Ti2CrInN (space group P4/mmm) by ML-r2SCAN -> sunlight absorbed by an opaque piece 47.2 %
In3Ag4Ca2 (space group Fmmm, orthorhombic) by ML-r2SCAN -> sunlight absorbed by an opaque piece 27.2 %
Ba2Co7Si4Ni7 (space group P2/m) by ML-r2SCAN -> sunlight absorbed by an opaque piece 41.3 %
In2SiPdW2 (space group P4/mmm, tetragonal) by ML-r2SCAN -> sunlight absorbed by an opaque piece 41.9 %
Pt3NiY2Ge4 (space group P-4m2, tetragonal) by ML-r2SCAN -> sunlight absorbed by an opaque piece 42.1 %
AuZn2La (space group Cmcm, orthorhombic) by ML-r2SCAN -> sunlight absorbed by an opaque piece 37.3 %
Sn2AgMgSc (space group C2/m, monoclinic) by ML-r2SCAN -> sunlight absorbed by an opaque piece 42.6 %
BiPb3Cs (space group I4mm, tetragonal) by ML-r2SCAN -> sunlight absorbed by an opaque piece 40.2 %
Ag4Sc3O2 (space group C2/m, monoclinic) by ML-r2SCAN -> sunlight absorbed by an opaque piece 45.6 %
Lu5Pb3Ge (space group Cmc21) by ML-r2SCAN -> sunlight absorbed by an opaque piece 48.9 %
Ti5Fe (space group P-62m, hexagonal) by ML-r2SCAN -> sunlight absorbed by an opaque piece 40.7 %
Rh2Ga7In7LaCa (space group P4/nmm, tetragonal) by ML-r2SCAN -> sunlight absorbed by an opaque piece 31.7 %
MnGaS10 (space group P4/mmm) by ML-r2SCAN+rVV10 -> sunlight absorbed by an opaque piece 73.4 %
Al2ScGeN (space group P4/mmm, tetragonal) by ML-r2SCAN -> sunlight absorbed by an opaque piece 37.3 %
Zr3Ni3Ge6Ir3W4 (space group P-6m2, hexagonal) by ML-r2SCAN -> sunlight absorbed by an opaque piece 47.2 %
Ga5ZnMo2 (space group P-4m2, tetragonal) by ML-r2SCAN -> sunlight absorbed by an opaque piece 53.7 %
Ni6CuLi2Te12 (space group Pmmn, orthorhombic) by ML-r2SCAN -> sunlight absorbed by an opaque piece 43.0 %
AlZn3Ca3 (space group C2/m, monoclinic) by ML-r2SCAN -> sunlight absorbed by an opaque piece 31.9 %
Bi2Sn2AuCo2 (space group R-3m, rhombohedral) by ML-r2SCAN -> sunlight absorbed by an opaque piece 39.9 %
In3Pd2ZrLa2 (space group Amm2, orthorhombic) by ML-r2SCAN -> sunlight absorbed by an opaque piece 41.4 %
GaAuTa3 (space group Pm-3m, cubic) by ML-r2SCAN -> sunlight absorbed by an opaque piece 42.1 %
Pd5Co5Zn24Sr2Ba2 (space group P3m1, trigonal) by ML-r2SCAN -> sunlight absorbed by an opaque piece 35.3 %
Ag3Al2Ba (space group P4/mmm, tetragonal) by ML-r2SCAN -> sunlight absorbed by an opaque piece 34.7 %
Zn8Fe4Lu (space group I4/mmm, tetragonal) by ML-r2SCAN -> sunlight absorbed by an opaque piece 39.9 %
Ga9Zn5Al2Nd3La2 (space group Pmm2, orthorhombic) by ML-r2SCAN -> sunlight absorbed by an opaque piece 39.8 %
Bi6CdBa2 (space group P4/mmm, tetragonal) by ML-r2SCAN+rVV10 -> sunlight absorbed by an opaque piece 30.6 %
CuMgSr (space group P21/c, monoclinic) by ML-r2SCAN -> sunlight absorbed by an opaque piece 27.1 %
Pt5Rh6Pd (space group Immm) by ML-r2SCAN -> sunlight absorbed by an opaque piece 18.2 %
MoTa2Ti (space group P4mm, tetragonal) by ML-r2SCAN -> sunlight absorbed by an opaque piece 36.4 %
AlMnCrGe (space group F-43m, cubic) by ML-r2SCAN -> sunlight absorbed by an opaque piece 46.8 %
AgPdYLa (space group F-43m, cubic) by ML-r2SCAN -> sunlight absorbed by an opaque piece 43.0 %
TiAu6Fe2 (space group P42/mnm, tetragonal) by ML-r2SCAN -> sunlight absorbed by an opaque piece 37.9 %